Estimates for ideal, clean interfaces

When Pbam Ru5Si3(010) on Fm-3m Ag(111) is calculated with surrogate r²SCAN+rVV10, the work per unit area to separate the interface into two free surfaces is 2.53 J m⁻².
When the GaF3(01-12)/SrSb2O6(10-11) interface is calculated with surrogate r²SCAN+rVV10, the work per unit area to separate the interface into two free surfaces is 1.13 J m⁻².